Within an ML model of the study of adsorption in HSE06+D4 (starting from r2SCAN's structures), the (310) face of CrRh3Dy (Pm-3m, no. 221) is found to have a H adsorption energy (HSE06+D4) of -1.09 eV.
The (100) surface of BaAu2Sn4 (P42/mnm) was studied in ML-RPBE, where its ΔE_H (RPBE) equals 0.24 eV.
Within an ML model of the study of adsorption in HSE06 (starting from r2SCAN's structures), the (110) surface of MgPd2Rb (Fm-3m) is found to have a ΔE_ads(CO) at the HSE06 level of -1.54 eV.
Within ML-RPBE, the (11-20) face of Bi3TbO6 (R-3, no. 148) is found to have a ΔE_H (RPBE) of 0.22 eV.
The (20-21) face of GaVNbC (P63mc, no. 186) was studied in ML-RPBE, where its ΔE_O (RPBE) equals -1.61 eV.
Within ML-RPBE, the (11-2) face of NbTiN2 (C2/m, no. 12) is found to have a ΔE_H (RPBE) of 0.07 eV.
The (001) face of Mg3Rh2Mn (Cmmm, no. 65) was studied in an ML model of the study of adsorption in HSE06 (starting from r2SCAN's structures), where its DFT-HSE06 adsorption energy of atomic hydrogen equals -0.74 eV.
The (100) face of Ge2Te2S (Cmc21, no. 36) was studied in ML-RPBE, where its ΔE_CO* (RPBE) equals 0.01 eV.
The (100) face of NbLi3Te4 (P-43m, no. 215) was studied in ML-RPBE, where its ΔE_N (RPBE) equals 1.61 eV.
Within ML-RPBE, the (010) face of RhSr2As (Amm2, no. 38) is found to have a ΔE_O (RPBE) of -1.27 eV.
Within ML-DFT (r2SCAN), the (310) surface of NaPd5Se8 (Cm) is found to have an adsorption energy E_ads of H at the r2SCAN level of -0.21 eV.
Within ML-RPBE, the (102) surface of Ta4Nb6In3Ga2N5 (P4mm) is found to have a ΔE_H (RPBE) of -0.71 eV.
Within ML-BEEF-vdW, on RPBE's structures, the (112) surface of V2Sb (I4/mmm) is found to have a ΔE_OH* (BEEF-vdW) of -1.55 eV.
The (010) face of Cu5MgSc6 (Cmmm, no. 65) was studied in an ML model of the study of adsorption in HSE06 (starting from r2SCAN's structures), where its DFT-HSE06 adsorption energy of atomic nitrogen equals -2.61 eV.
The (01-11) face of BiMgCa7 (P3m1, no. 156) was studied in ML-RPBE, where its ΔE_N (RPBE) equals -1.64 eV.
Within ML-RPBE, the (10-1) face of Ti7NaTe16 (P21/m, no. 11) is found to have a ΔE_OOH* (RPBE) of 3.50 eV.